Machine-learning estimates, not calculations

formula  theory  remark  result
Y(0001) in contact with Ca-terminated orthorhombic perovskite-type CaZrO$_3$(010)  ML-estimated r2SCAN+rVV10  this method failed a lab check: a work of adhesion's change between two substrates  separation work 1.6 J/m^2
Fd-3m Pd13Te3(100) on Fm-3m NaCl(100)  ML-estimated r2SCAN+rVV10  this method failed a lab check: work of separation  ideal work of separation (W$_{sep}$) 0.5 J/m^2
I-42d MgGeAs2(100) on P4mm BaTiO3(100)  ML-estimated r2SCAN+rVV10  -  ideal work of separation (W$_{sep}$) 1.4 J/m^2
CsCl-type SmRh(100)/cubic Nb$_3$Sn(100) interface  ML-estimated r2SCAN+rVV10  -  ideal work of separation (W$_{sep}$) 4.3 J/m^2